| Formula | Space group | Case | Functional | E_mig [eV] |
|---|---|---|---|---|
| LiCaAs | Pmc2_1, #26 | v_Ca migration, ion charge: 3, path: the easiest | ML-r²SCAN+rVV10 on a learned potential's paths | 1.02 |
| ordered Hg0.875Zn0.125Te | F-43m, #216 | tellurium diffusing interstitially, path: the easiest | ML-r²SCAN+rVV10 on a learned potential's paths | 0.18 |
| Ni3PS4 | P-1, #2 | v_Ni migration, ion charge: 1, path: the easiest | ML-HSE06 on a learned potential's paths | 1.06 |
| MgBe8C3N2 | I-4m2, #119 | beryllium diffusing interstitially, ion charge: 3, path: the easiest | ML-r²SCAN on a learned potential's paths | 0.45 |
| MgCl2 | R-3m, #166 | v_Cl migration, ion charge: -1, path: the easiest | ML-r²SCAN+U+rVV10 on a learned potential's paths | 0.68 |
| WO2 | C2/c, #15 | v_O migration, ion charge: -2, path: the easiest | ML-r²SCAN on a learned potential's paths | 1.57 |
| Zr2Pd2In | Fdd2 | Pd migration by the interstitial mechanism, path: the easiest | ML-r²SCAN on a learned potential's paths | 0.56 |
| Pb3(BO3)2 | C2/m, #12 | lead diffusing interstitially, ion charge: 2, path: the easiest | ML-r²SCAN on a learned potential's paths | 0.29 |
| W5Re2O22 | P-1, #2 | tungsten diffusing interstitially, ion charge: 1, path: the easiest | ML-HSE06 on a learned potential's paths | 1.86 |
| Bi8TeS7O4 | Cmc2_1, #36 | v_O migration, ion charge: -2, path: the easiest | ML-r²SCAN on a learned potential's paths | 0.61 |
| KLuZnSe3 | Cmcm | Se migration by the interstitial mechanism, path: the easiest | ML-HSE06 on a learned potential's paths | 0.38 |
| Rb3As4OBr4Cl2F7 | P1, #1 | v_Cl migration, ion charge: 1, path: the easiest | ML-HSE06 on a learned potential's paths | 0.37 |
| C3H4LiN7O | P-1, #2 | v_O migration, ion charge: -2, path: the easiest | ML-r²SCAN on a learned potential's paths | 1.27 |
| C12H26N2O10 | P-1, #2 | v_N migration, ion charge: 3, path: the easiest | ML-r²SCAN on a learned potential's paths | 1.37 |
| C15H15Br2NO4 | P-1 | H migration by the vacancy mechanism, charge: 2, path: the easiest | ML-r²SCAN+rVV10 on a learned potential's paths | 0.69 |
| LuTaO4 | P2/c | O migration by the vacancy mechanism, charge: -2, path: the easiest | ML-r²SCAN on a learned potential's paths | 0.94 |
| Li14Mn2S9 | P-3, #147 | v_Li migration, ion charge: 1, path: the easiest | ML-HSE06 on a learned potential's paths | 0.54 |
| MgBa2TeO6 | C2/c, #15 | v_Mg migration, ion charge: 2, path: the easiest | ML-r²SCAN on a learned potential's paths | 2.88 |
| Zr2TiO3 | P-62m, #189 | v_O migration, ion charge: -2, path: the easiest | ML-r²SCAN+U on a learned potential's paths | 2.87 |
| ordered Cd0.2Zn0.8Te | I-4m2, #119 | tellurium diffusing interstitially, path: the easiest | ML-HSE06 on a learned potential's paths | 0.19 |
| C5H6O4 | P-1, #2 | v_H migration, ion charge: 2, path: the easiest | ML-HSE06 on a learned potential's paths | 0.68 |
| TcHICl6 | P1, #1 | technetium diffusing interstitially, ion charge: 1, path: the easiest | ML-HSE06 on a learned potential's paths | 1.01 |
| Cu2WS7 | P2_1, #4 | sulfur diffusing interstitially, path: the easiest | ML-HSE06 on a learned potential's paths | 0.66 |
| Ag9BS6 | P1, #1 | v_Ag migration, ion charge: 2, path: the easiest | ML-r²SCAN on a learned potential's paths | 0.16 |
| BaTa2O6 | C2221 | Ba migration by the vacancy mechanism, charge: 2, path: the easiest | ML-HSE06 on a learned potential's paths | 2.10 |
| Ba3V6O6N8 | P-3, #147 | Va_Ba migration, ion charge: 2, path: the easiest | ML-HSE06 on a learned potential's paths | 1.85 |
| KCuThS3 | Cmcm, #63 | sulfur diffusing interstitially, path: the easiest | ML-r²SCAN+rVV10 on a learned potential's paths | 0.66 |
| SrCaRu2O6 | Pmc2_1, #26 | oxygen diffusing interstitially, path: the easiest | ML-r²SCAN on a learned potential's paths | 1.08 |
| NiTa2O6 | Pnma, #62 | v_Ni migration, ion charge: 2, path: the easiest | ML-HSE06 on a learned potential's paths | 2.33 |
| CsNb3O6 | R-3c, #167 | v_O migration, ion charge: -2, path: the easiest | ML-HSE06 on a learned potential's paths | 1.24 |
| Ca5(BO3)3F | Cm, #8 | fluorine diffusing interstitially, ion charge: -1, path: the easiest | ML-r²SCAN on a learned potential's paths | 0.11 |
| Ag16ScAl15Se8S24 | P1 | Al migration by the vacancy mechanism, charge: 1, path: the easiest | ML-HSE06 on a learned potential's paths | 1.17 |